Neural-network predictions for materials that may not exist:

Crystal & Theory & Remark & Result \\
\hline
rhombohedral TlBiS$_{2}$(01$\bar{1}$2)/hexagonal InN(0001)A heterojunction & ML-r²SCAN+rVV10 with HSE06 band edges & - & valence band offset E$_{v}$(film) − E$_{v}$(substrate) 1.15 eV \\
PbZr0.75Sn0.25O3/SrHfO3 on Ba0.5Sr0.5ZrO3(001) & an ML model of a dielectric-dependent hybrid + SOC & this method failed a lab check & valence band offset E$_{v}$(first layer) − E$_{v}$(second layer) 1.07 eV \\